Estimated by a model fitted to DFT

formula & space group & system & method & result \\
\hline
α-Al$_2$O$_3$ & - & complex formed by Fe substituting for Al and Ti substituting for Al & estimated hybrid DFT (HSE06) & binding energy of the complex for Fe$_\text{Al}^{-}$ + Ti$_\text{Al}^{-}$ ⇌ (Fe$_\text{Al}$-Ti$_\text{Al}$)$^{2-}$ (isolated defects minus complex) -0.17 eV \\
monoclinic HfO2 & P21/c & Br on O's site next to Zr on Hf's site & ML-estimated hybrid DFT (HSE06) & binding energy of the complex for neutral pair from neutral constituents (isolated defects minus complex) 0.32 eV \\
bixbyite In2O3 & Ia-3 & Mn on In's site next to Sn on In's site & ML-hybrid DFT (HSE06) & binding energy of the complex for Mn$_\text{In}^{2+}$ + Sn$_\text{In}^{+}$ ⇌ (Mn$_\text{In}$-Sn$_\text{In}$)$^{3+}$ (isolated defects minus complex) -0.62 eV \\
diamond cubic Si & - & complex formed by a substitutional Al atom and a vacancy & ML-estimated hybrid DFT (HSE06) & binding energy of the complex for Al$_\text{Si}^{-}$ + V$_\text{Si}^{-}$ ⇌ (Al$_\text{Si}$-V$_\text{Si}$)$^{2-}$ (isolated defects minus complex) 0.83 eV \\
wurtzite GaN & P6$_3$mc & complex formed by As substituting for N and Y substituting for Ga & estimated hybrid DFT (HSE06) & binding energy of the complex for neutral pair from neutral constituents (isolated defects minus complex) -0.37 eV \\
wurtzite AlN & P6$_3$mc & complex formed by the Al vacancy and the Fe interstitial & estimated hybrid DFT (HSE06) & binding energy of the complex for V$_\text{Al}^{2-}$ + Fe$_\text{i}^{+}$ ⇌ (V$_\text{Al}$-Fe$_\text{i}$)$^{-}$ (isolated defects minus complex) 3.86 eV \\
zinc-blende GaAs & - & complex formed by C substituting for Ga and the F interstitial & surrogate hybrid DFT (HSE06) & binding energy of the complex for C$_\text{Ga}^{+}$ + F$_\text{i}^{+}$ ⇌ (C$_\text{Ga}$-F$_\text{i}$)$^{2+}$ (isolated defects minus complex) 0.37 eV \\
anatase TiO$_2$ & - & complex formed by Mn substituting for Ti and Te substituting for O & surrogate hybrid DFT (HSE06) & binding energy of the complex for Mn$_\text{Ti}^{0}$ + Te$_\text{O}^{+}$ ⇌ (Mn$_\text{Ti}$-Te$_\text{O}$)$^{+}$ (isolated defects minus complex) 0.73 eV \\
tetragonal TiSrO$_3$ & I4/mcm & complex formed by Hf substituting for Sr and Se substituting for O & estimated hybrid DFT (HSE06) & binding energy of the complex for Hf$_\text{Sr}^{2+}$ + Se$_\text{O}^{0}$ ⇌ (Hf$_\text{Sr}$-Se$_\text{O}$)$^{2+}$ (isolated defects minus complex) 0.28 eV \\
ZnGaInO$_4$ & P2/m & complex formed by Ag substituting for Ga and the Cr interstitial, ordered alloy & ML-predicted hybrid DFT (HSE06) & binding energy of the complex for Ag$_\text{Ga}^{2-}$ + Cr$_\text{i}^{+}$ ⇌ (Ag$_\text{Ga}$-Cr$_\text{i}$)$^{-}$ (isolated defects minus complex) 1.41 eV \\
2H-WSe$_2$ & - & complex formed by Ca substituting for W and S substituting for Se & ML-predicted hybrid DFT (HSE06) & binding energy of the complex for Ca$_\text{W}^{0}$ + S$_\text{Se}^{0}$ ⇌ (Ca$_\text{W}$-S$_\text{Se}$)$^{0}$ (isolated defects minus complex) 0.55 eV \\
m-ZrO$_2$ & - & complex formed by Te substituting for O and the N interstitial & ML-estimated hybrid DFT (HSE06) & binding energy of the complex for Fermi level at the host's own trapped hole's level (isolated defects minus complex) -1.97 eV \\
α-quartz GeO$_2$ & - & complex formed by Mg substituting for Ge and W substituting for Ge & ML-hybrid DFT (HSE06) & binding energy of the complex for Mg$_\text{Ge}^{-}$ + W$_\text{Ge}^{2+}$ ⇌ (Mg$_\text{Ge}$-W$_\text{Ge}$)$^{+}$ (isolated defects minus complex) 2.24 eV \\
cassiterite (SnO$_2$) & - & complex formed by In substituting for Sn and Mg substituting for Sn & ML-estimated hybrid DFT (HSE06) & binding energy of the complex for In$_\text{Sn}^{0}$ + Mg$_\text{Sn}^{+}$ ⇌ (In$_\text{Sn}$-Mg$_\text{Sn}$)$^{+}$ (isolated defects minus complex) 0.95 eV \\
β-Ga$_2$O$_3$ & - & complex formed by a Ga interstitial and the Li interstitial & ML-predicted hybrid DFT (HSE06) & binding energy of the complex for neutral pair from neutral constituents (isolated defects minus complex) -0.02 eV \\
4H-SiC & - & complex formed by Na substituting for C and O substituting for C & ML-predicted hybrid DFT (HSE06) & binding energy of the complex for Na$_\text{C}^{+}$ + O$_\text{C}^{2+}$ ⇌ (Na$_\text{C}$-O$_\text{C}$)$^{3+}$ (isolated defects minus complex) 0.72 eV \\
hexagonal BN & - & complex formed by Cl substituting for N and the Fe interstitial & estimated hybrid DFT (HSE06) & binding energy of the complex for Cl$_\text{N}^{0}$ + Fe$_\text{i}^{0}$ ⇌ (Cl$_\text{N}$-Fe$_\text{i}$)$^{0}$ (isolated defects minus complex) 2.2 eV \\
ordered Hf$_{0.5}$Zr$_{0.5}$O$_2$ & Pc & complex formed by Ag substituting for Zr and P substituting for O, ordered alloy & ML-estimated hybrid DFT (HSE06) & binding energy of the complex for Ag$_\text{Zr}^{3-}$ + P$_\text{O}^{5+}$ ⇌ (Ag$_\text{Zr}$-P$_\text{O}$)$^{2+}$ (isolated defects minus complex) 4.17 eV \\
cubic AlAs & - & complex formed by P substituting for Al and the As vacancy & ML-hybrid DFT (HSE06) & binding energy of the complex for P$_\text{Al}^{0}$ + V$_\text{As}^{+}$ ⇌ (P$_\text{Al}$-V$_\text{As}$)$^{+}$ (isolated defects minus complex) 1.72 eV \\
2H-MoS$_2$ & - & complex formed by In substituting for Mo and N substituting for S & ML-predicted hybrid DFT (HSE06) & binding energy of the complex for In$_\text{Mo}^{-}$ + N$_\text{S}^{-}$ ⇌ (In$_\text{Mo}$-N$_\text{S}$)$^{2-}$ (isolated defects minus complex) -0.06 eV \\
wurtzite ZnO & P63mc & C on Zn's site next to interstitial Zn & estimated hybrid DFT (HSE06) & binding energy of the complex for Fermi energy at the conduction band edge (isolated defects minus complex) 2.38 eV \\
low quartz (SiO$_2$) & - & complex formed by Ga substituting for Si and Zn substituting for Si & ML-predicted hybrid DFT (HSE06) & binding energy of the complex for neutral pair from neutral constituents (isolated defects minus complex) 1.29 eV \\
zinc-blende Si$_{0.5}$Ge$_{0.5}$ & F$\bar{4}$3m & complex formed by B substituting for Si and P substituting for Si, ordered alloy & ML-predicted hybrid DFT (HSE06) & binding energy of the complex for neutral pair from neutral constituents (isolated defects minus complex) 1.38 eV \\
Ge-I & - & complex formed by a substitutional Br atom and the H interstitial & estimated hybrid DFT (HSE06) & binding energy of the complex for Br$_\text{Ge}^{2+}$ + H$_\text{i}^{-}$ ⇌ (Br$_\text{Ge}$-H$_\text{i}$)$^{+}$ (isolated defects minus complex) 1.7 eV \\